Wherever a method is named below, the value is a machine-learned estimate of what it would give, not a calculation or measurement. Some random noise has been added.

Evaluating the relaxed work of adhesion for an interface holding an amount of B equivalent to 0.73 ML between In(101) and TaN(110) (rock salt structure) (remark: not checked against measurements) with estimated r²SCAN gives 1.3 J m⁻².
The estimated r2SCAN+rVV10 relaxed separation work (lower of the values for leaving the impurity on the film or on the substrate) for a film of Na(110) on LaAlO3(11-20) (rhombohedral perovskite type) with 6.2 atoms/nm² of S at the interface (remark: this method failed a lab check: a work of adhesion's change between two substrates) is 0.9 J m⁻².
Estimated r2SCAN+rVV10 predicts the relaxed work of adhesion for Ag(111) on VN(001) (rock salt type) with a sheet density of 6.0e14 S atoms per cm² where the two meet (remark: this method has passed no lab check, and failed one on pairs that react) to be about 1.3 J m⁻².
With estimated r²SCAN, the relaxed work of separation (cost per unit area of detaching the film, with the impurity on the more favourable face) for Cu(111)/Ni2Si(210) (Co2Si type) with 9.7e14 atoms/cm² of S between film and substrate (remark: not checked against measurements) is 1.4 J m⁻².
Q: What is the estimated r²SCAN relaxed separation energy per unit area for an overlayer of Nb(110) on Ti-terminated Ti5Si3(0001) (Mn5Si3 type) with S at an areal density of 13.9 nm^-2 at the buried interface (remark: not checked against measurements)? A: about 3.0 J m⁻².
For reference, the estimated HSE06 binding energy (positive if they attract) (between neutral defects) for the Be$_{In}$–Br$_{O}$ complex in bixbyite indium sesquioxide is 4.0 eV.
For the complex formed by a substitutional titanium dopant and a substitutional iron dopant in Si, we find the estimated HSE06 association energy for neutral pair from neutral constituents (isolated defects minus complex) to be 1.6 eV.
Applied to the Ag(001)/GeO2(100) (rutile structure) interface after the addition of 9.2e14 H atoms per square centimetre (remark: this method failed a lab check: a work of adhesion's change between two substrates), estimated r2SCAN+rVV10 gives the separation energy per unit area (after relaxation, impurity kept on the side that minimizes the energy) as 0.3 J m⁻².
Density functional theory with estimated r2SCAN+rVV10 puts the interfacial work of separation (both surfaces relaxed, impurity retained by the one that binds it more strongly) for VB(101) (CrB type) coated with NiAl(110), with 8.9 N atoms per square nanometre at the boundary (remark: this method has passed no lab check, and failed one on pairs that react) at about 2.1 J m⁻².
